SiO2/HfO2 (amorphous, oxide dipole layer with Sm/P = 75/25) / ML-DFT (r2SCAN) (remark: a learned potential made the glass; this method failed a lab check; the HfO2 is largely crystalline) / threshold shift: -0.427 V
SiO2/HfO2 (amorphous, oxide dipole layer with Ge/Ga = 75/25) / ML-DFT (r2SCAN) (remark: a learned potential made the glass; this method failed a lab check; the HfO2 is largely crystalline) / threshold shift: -0.006 V
SiO2/HfO2 (amorphous, oxide dipole layer with Bi/Ge = 50/50) / ML-DFT (r2SCAN) (remark: a learned potential made the glass; this method failed a lab check; the HfO2 is largely crystalline) / threshold shift: -0.489 V
SiO2/HfO2 (amorphous, oxide dipole layer with Ba/Zr = 50/50) / ML-DFT (r2SCAN) (remark: a learned potential made the glass; this method failed a lab check; the HfO2 is largely crystalline) / threshold shift: -0.860 V
SiO2/HfO2 (amorphous, oxide dipole layer with Ce/Tm = 50/50) / ML-DFT (r2SCAN) (remark: a learned potential made the glass; this method failed a lab check; the HfO2 is largely crystalline) / threshold shift: -0.381 V
SiO2/HfO2 (amorphous, oxide dipole layer with Zr/V = 75/25) / ML-DFT (r2SCAN) (remark: a learned potential made the glass; this method failed a lab check; the HfO2 is largely crystalline) / threshold shift: -0.144 V
amorphous SiO2/HfO2 with a dipole layer of Te oxide / ML-DFT (r2SCAN) (remark: a learned potential made the glass; this method failed a lab check; the HfO2 is largely crystalline) / threshold shift: -0.913 V
SiO2/HfO2 (amorphous, oxide dipole layer with Dy/Zr = 50/50) / ML-DFT (r2SCAN) (remark: a learned potential made the glass; this method failed a lab check; the HfO2 is largely crystalline) / threshold shift: -0.233 V
SiO2/HfO2 (amorphous, oxide dipole layer with Li/Mo = 75/25) / ML-DFT (r2SCAN) (remark: a learned potential made the glass; this method failed a lab check; the HfO2 is largely crystalline) / threshold shift: -0.866 V
amorphous SiO2/HfO2 with a dipole layer of Be oxide (10.9×10¹⁴ cations/cm²) / ML-DFT (r2SCAN) (remark: a learned potential made the glass; this method failed a lab check; the HfO2 is largely crystalline) / threshold shift: 0.054 V
amorphous SiO2/HfO2 with an oxide layer of 50% P and 50% Ca / ML-DFT (r2SCAN) (remark: a learned potential made the glass; this method failed a lab check; the HfO2 is largely crystalline) / threshold shift: -0.572 V
SiO2/HfO2 (amorphous, oxide dipole layer with Pm/Mo = 75/25) / ML-DFT (r2SCAN) (remark: a learned potential made the glass; this method failed a lab check; the HfO2 is largely crystalline) / threshold shift: -0.423 V